Estimates, from a fitted model

compound | ML-estimated refractive index
Be₂BaH₁₇N₄Cl₉ | 1.59
CdSe₀.₈₈S₀.₁₂ [P6₃mc, no. 186] | 2.51
Na₆Se₂BrO₈F [Fm3̄m, no. 225] | 1.51
Tm₀.₀₄Ce₀.₉₆CrS₂O | 3.20
Na2H2PbC8Br4O6 [C2/c] | 1.83
Ni₂Rb₂Br₃Cl₃ | 1.80
Ge₀.₅₉Sn₀.₄₁O₂ | 1.96
NH₄RbF₂ | 1.39
TbBrO | 2.02
STiO₄ | 1.87
VHO₂ | 2.14
HBGe₃O₈ | 1.71
KBGe₀.₂₅Si₁.₇₅O₆ | 1.58
Zn2AgPO4 | 1.87
ReH₄FeO₃ [Pbcm, no. 57] | 1.96
Sc₀.₉₈V₀.₀₂N₀.₈₆O₀.₁₃ | 2.84